Pnma SrCO3(101) on P42/mmc PtS(100) by ML-r²SCAN+rVV10 with HSE06 band edges => Ev(film) - Ev(substrate) -2.89 eV
tetragonal Cu2MgSiS4 (001) with a CsAgO (110) overlayer by ML-r²SCAN+rVV10 with HSE06 band edges => Ev(film) - Ev(substrate) -0.07 eV
rhombohedral Al2O3 (0001) with a Gd2O3 (110) overlayer by ML-r²SCAN+rVV10 with HSE06 band edges (remark: 4f levels left out) => Ev(film) - Ev(substrate) 0.69 eV
monoclinic HfO2 (11-1) with a SrGeO3 (10-1) overlayer by ML-r²SCAN+rVV10 with HSE06 band edges => Ev(film) - Ev(substrate) -0.90 eV
AlP (100) with a LaLuO3 (100) overlayer by ML-r²SCAN+rVV10 with HSE06 band edges => Ev(film) - Ev(substrate) -2.31 eV
Imma SiB3(010) on Pbcm TlF(001) by ML-r²SCAN+rVV10 with HSE06 band edges => Ev(film) - Ev(substrate) 1.44 eV
cubic GaN (110) with a SrZnF4 (101) overlayer by ML-r²SCAN+rVV10 with HSE06 band edges => Ev(film) - Ev(substrate) -3.45 eV
Si (110) with a LaSF (001) overlayer, fit 4 by ML-r²SCAN+rVV10 with HSE06 band edges => Ev(film) - Ev(substrate) -2.16 eV
Ag2ZnSnS4 (001) with a BaZrO3 (100) overlayer by ML-r²SCAN+rVV10 with HSE06 band edges => Ev(film) - Ev(substrate) -1.12 eV
P-421m BaSe3(001) on P4mm PbTiO3(210), fit 3 by ML-r²SCAN+rVV10 with HSE06 band edges => Ev(film) - Ev(substrate) 0.05 eV
CaZn2As2 (10-11) with a CsAu (100) overlayer by ML-r²SCAN+rVV10 with HSE06 band edges => Ev(film) - Ev(substrate) -1.09 eV
R-3m CdCl2(0001) on Cc Cu2GeS3(010) by ML-r²SCAN+rVV10 with HSE06 band edges => Ev(film) - Ev(substrate) -3.05 eV
AlP (110) with a Ge (100) overlayer by ML-r²SCAN+rVV10 with HSE06 band edges => Ev(film) - Ev(substrate) 1.66 eV
Te2SO7 (110) with a ZnWO4 (110) overlayer, fit 2 by ML-r²SCAN+rVV10 with HSE06 band edges => Ev(film) - Ev(substrate) -0.62 eV
hexagonal MoTe2 (0001) with a Mg2SiO4 (100) overlayer by ML-r²SCAN+rVV10 with HSE06 band edges => Ev(film) - Ev(substrate) -1.43 eV
SrO (100) with a ZnSnP2 (110) overlayer by ML-r²SCAN+rVV10 with HSE06 band edges => Ev(film) - Ev(substrate) 1.43 eV
P21/c Ag2SiS3(10-1) on Pmc21 ScAlN2(110) [wurtzite (10-10)], fit 2 by ML-r²SCAN+rVV10 with HSE06 band edges => Ev(film) - Ev(substrate) 0.33 eV
Fm-3m RbCl(100) on Pnma Ca2Si(001) by ML-r²SCAN+rVV10 with HSE06 band edges => Ev(film) - Ev(substrate) -5.69 eV
F-43m CdTe(110) on Fm-3m KBr(100) by ML-r²SCAN+rVV10 with HSE06 band edges => Ev(film) - Ev(substrate) 1.93 eV
Si3Ge (112) [diamond structure (110)] with an As2S3 (010) overlayer by ML-r²SCAN+rVV10 with HSE06 band edges => Ev(film) - Ev(substrate) -1.06 eV
CaS (100) with a cubic CdSe (100) overlayer by ML-r²SCAN+rVV10 with HSE06 band edges => Ev(film) - Ev(substrate) 0.76 eV
RbLuS2 (10-14) with a SrO (100) overlayer by ML-r²SCAN+rVV10 with HSE06 band edges => Ev(film) - Ev(substrate) -1.16 eV
Fm-3m Na2O(110) on F-43m ZnSe(110) by ML-r²SCAN+rVV10 with HSE06 band edges => Ev(film) - Ev(substrate) -1.66 eV
Fm-3m ZrO2(111) on Pm-3m BaSnO3(100) by ML-r²SCAN+rVV10 with HSE06 band edges => Ev(film) - Ev(substrate) -0.18 eV
P63/mmc BaAgP(10-10) on Pnma MoO3(100) by ML-r²SCAN+rVV10 with HSE06 band edges => Ev(film) - Ev(substrate) 3.11 eV
Pm-3m KTaO3(100) on Fd-3m Ge(100) by ML-r²SCAN+rVV10 with HSE06 band edges => Ev(film) - Ev(substrate) -3.81 eV
P (010) with a La2Sn2O7 (100) overlayer by ML-r²SCAN+rVV10 with HSE06 band edges => Ev(film) - Ev(substrate) -2.54 eV
MgIn2S4 (100) with a MgRh2O4 (100) overlayer by ML-r²SCAN+rVV10 with HSE06 band edges => Ev(film) - Ev(substrate) 0.41 eV
ZnGa2O4 (100) with an InGaP2 (100) [zincblende (110)] overlayer by ML-r²SCAN+rVV10 with HSE06 band edges => Ev(film) - Ev(substrate) 2.94 eV
SrMg2As2 (10-11) with a MgGeP2 (101) overlayer by ML-r²SCAN+rVV10 with HSE06 band edges => Ev(film) - Ev(substrate) -0.31 eV
Si (110) with a NbFeSb (110) overlayer, fit 3 by ML-r²SCAN+rVV10 with HSE06 band edges => Ev(film) - Ev(substrate) -0.17 eV
CaMg2As2 (0001) with a BaMgF4 (010) overlayer by ML-r²SCAN+rVV10 with HSE06 band edges => Ev(film) - Ev(substrate) -6.87 eV